Machine-learning estimates, not calculations

estimated r2SCAN+rVV10 run on Ti2InN(0001)/MnO2(101) (remark: this method failed a lab check: work of separation) finished: work of separation = 6.58 J/m²
estimated r2SCAN+rVV10 run on interface between Ca(111) and ZrO2(110) (polar orthorhombic hafnia type) (remark: this method failed a lab check: a work of adhesion's change between two substrates) finished: work of separation = 1.65 J/m²
estimated r2SCAN+rVV10 run on Fd-3m NdMg2(111) on P63/mmc Na3Sb(10-10) (remark: this method failed a lab check: work of separation) finished: work of separation = 0.74 J/m²
estimated r2SCAN+rVV10 run on Pm-3m ZrRh3(111) on Pnma InSbS3(001) (remark: this method failed a lab check: work of separation) finished: work of separation = 2.15 J/m²
estimated r2SCAN+rVV10 run on F-43m NiMnSb(111) on Im-3m W(110) finished: work of separation = 3.97 J/m²
estimated r2SCAN+rVV10 run on RuAl(110)/RbI(110) (remark: this method failed a lab check: work of separation) finished: work of separation = 0.55 J/m²
estimated r2SCAN+rVV10 run on NiMnSb(110)/ThRh3(100) finished: work of separation = 4.01 J/m²
estimated r2SCAN+rVV10 run on FePd(001)/CuGaS2(103) (remark: this method failed a lab check: work of separation) finished: work of separation = 2.65 J/m²
estimated r2SCAN+rVV10 run on interface between Ce(111) and orthorhombic perovskite-structured LaScO3(100) (remark: this method failed a lab check: a work of adhesion's change between two substrates) finished: work of separation = 1.72 J/m²
estimated r2SCAN+rVV10 run on Si2CN4(100)/AlF3(01-12) finished: work of separation = 0.87 J/m²
estimated r2SCAN+rVV10 run on Fd-3m Fe3O4(110) on R-3m LiPb(11-20) finished: work of separation = 1.33 J/m²
estimated r2SCAN+rVV10 run on Cu(100)/Gd2BiO2(103) finished: work of separation = 1.52 J/m²